# Surrogate-model predictions for materials that may not exist

Task: estimate the ML-r2SCAN meta-GGA result for Mo68Te18Ti14 glass (remark: a learned potential made the glass; the modulus is about 15% above a fully relaxed glass's).
Answer: Young's modulus 115 GPa

Task: estimate the ML-r2SCAN+rVV10 result for amorphous C66Si21H13 at 2.229 g/cm³ (remark: a learned potential made the glass).
Answer: Young's modulus 175 GPa

Q: What does ML-r2SCAN meta-GGA give for amorphous Nb51Fe37Mo12 (remark: a learned potential made the glass; the modulus is about 15% above a fully relaxed glass's)?
A: The Young's modulus is 120 GPa.

Q: What does ML-r2SCAN+rVV10 give for 91SiO2-9ZnO glass (mol%) (remark: a learned potential made the glass)?
A: The Young's modulus is 64 GPa.

Task: estimate the ML-r2SCAN+rVV10 result for amorphous Si69Al31 oxynitride with 23% N (remark: a learned potential made the glass).
Answer: Young's modulus 122 GPa

Task: estimate the ML-r2SCAN+rVV10 result for Si41Ni48H11 glass (ρ = 2.418 g/cm³) (remark: a learned potential made the glass).
Answer: Young's modulus 153 GPa

Task: estimate the ML-r2SCAN+rVV10 result for amorphous Al46Si31Sb23 oxide (remark: a learned potential made the glass).
Answer: Young's modulus 93 GPa

Task: estimate the ML-r2SCAN+rVV10 result for amorphous Ga51Si49 oxide (remark: a learned potential made the glass).
Answer: Young's modulus 71 GPa

Task: estimate the ML-r2SCAN+rVV10 result for 68.1Al2O3-13.4BaO-11.8ZrO2-6.7SiO2 glass (mol%) (remark: a learned potential made the glass).
Answer: Young's modulus 127 GPa

Task: estimate the ML-r2SCAN meta-GGA result for glassy Al56Mo44 (remark: a learned potential made the glass; the modulus is about 15% above a fully relaxed glass's).
Answer: Young's modulus 156 GPa

Task: estimate the ML-r2SCAN+rVV10 result for Si0.53Ba0.47O1.17N0.24 glass (remark: a learned potential made the glass).
Answer: Young's modulus 60 GPa

Task: estimate the ML-r2SCAN+rVV10 result for As26Al26Te48 glass (remark: a learned potential made the glass).
Answer: Young's modulus 28.0 GPa

Q: What does ML-r2SCAN+rVV10 give for amorphous In35Al34Zn31 oxide (remark: a learned potential made the glass)?
A: The Young's modulus is 110 GPa.

Q: What does ML-r2SCAN+rVV10 give for Ge12Ga9Se79 glass (remark: a learned potential made the glass)?
A: The Young's modulus is 15.6 GPa.

Task: estimate the ML-r2SCAN+rVV10 result for amorphous Hf64Nb23Ni13 oxide (remark: a learned potential made the glass).
Answer: Young's modulus 128 GPa

Task: estimate the ML-r2SCAN+rVV10 result for amorphous W44Hf30Ti16Ta10 oxide (remark: a learned potential made the glass).
Answer: Young's modulus 63 GPa

Q: What does ML-r2SCAN+rVV10 give for S34Ge8Te58 glass (remark: a learned potential made the glass)?
A: The Young's modulus is 17.8 GPa.

Q: What does ML-r2SCAN+rVV10 give for amorphous Ta29Se58Te13 (remark: a learned potential made the glass)?
A: The Young's modulus is 35.3 GPa.

Task: estimate the ML-r2SCAN+rVV10 result for 75SiO2-12.5Ga2O3-12.5Al2O3 glass (mol%) (remark: a learned potential made the glass).
Answer: Young's modulus 73 GPa

Q: What does ML-r2SCAN+rVV10 give for amorphous Ge6Si5S89 (remark: a learned potential made the glass)?
A: The Young's modulus is 10.6 GPa.

Task: estimate the ML-r2SCAN+rVV10 result for 52.9SnO2-26.5Al2O3-20.6In2O3 glass (mol%) (remark: a learned potential made the glass).
Answer: Young's modulus 131 GPa

Q: What does ML-r2SCAN meta-GGA give for glassy Fe68Ta12B9Y11 (remark: a learned potential made the glass; the modulus is about 15% above a fully relaxed glass's)?
A: The Young's modulus is 113 GPa.

Task: estimate the ML-r2SCAN+rVV10 result for 46.9Ta2O5-22.1Nb2O5-23TiO2-8La2O3 glass (mol%) (remark: a learned potential made the glass).
Answer: Young's modulus 85 GPa

Task: estimate the ML-r2SCAN+rVV10 result for As42B11Te47 glass (remark: a learned potential made the glass).
Answer: Young's modulus 21.9 GPa